Machine-learning estimates, not calculations

At the ML-predicted r2SCAN+rVV10 level, rhombohedral As(0001) deposited on cubic V<sub>3</sub>Si(111) shows an ideal work of separation of 3.35 J/m2.

According to ML-predicted r2SCAN+rVV10, P4/nmm HfSiS(001) on I4/mmm Sr4As2O(001) (remark: this method failed a lab check: work of separation) has an ideal work of separation of 0.5 J/m2.

At the ML-predicted r2SCAN+rVV10 level, body-centered tetragonal In(001) deposited on monoclinic TaON(11-1) (remark: this method failed a lab check: work of separation) shows an ideal work of separation of 0.68 J/m2.

According to ML-predicted r2SCAN+rVV10, L12 ThRh<sub>3</sub>(111) deposited on cubic NaBr(100) (remark: this method failed a lab check: work of separation) has an ideal work of separation of 0.64 J/m2.